Estimates, from a fitted model

compound | ML-estimated melting point [K]
rubidium cerium iodide (Rb₃CeI₆) (Fm-3m, no. 225): 895
Dy3ScI9Cl3: 995
AsI₅: 385
Al₅Sn₃ intermetallic: 668
Eu₂Ge₅Pd₃: 1271
arsenic(V) chloride: 248
Cd₂MgGe₂O₇ (P-42₁m, no. 113): 1488
iridium iron silicide (Ir₂FeSi): 1685